Estimates for ideal, clean interfaces

## Hf3Ge(110) [P4_2/n]/La2Si2O7(011) [P2_1/c]
estimated r2SCAN+rVV10 results
remark: this method failed a lab check: work of separation
work of separation (WoS): 1.78 J/m2

## Pnma Cr3C(001) on R-3m Sr2NBr(0001)
estimated r2SCAN+rVV10 results
remark: this method failed a lab check: work of separation
work of separation (WoS): 0.65 J/m2

## BaAg5(0001) [P6/mmm]/HfB12(111) [Fm-3m]
estimated r2SCAN+rVV10 results
work of separation (WoS): 2.6 J/m2

## P3121 IrGe4(10-11) on I-42d CuAlS2(110)
estimated r2SCAN+rVV10 results
remark: this method failed a lab check: work of separation
work of separation (WoS): 0.7 J/m2